Machine-learning estimates, not calculations

Task: estimate the ML-r2SCAN result for interstitially diffusing Fe in charge state +3 in InGaAs2 (ordered zinc-blende).
Answer: activation energy for migration 0.84 eV

Q: What does ML-HSE06 give for the Hf_Si–V_Si complex carrying total charge +2 in SiC (F-43m) (3C)?
A: The long-range migration barrier is 6.31 eV.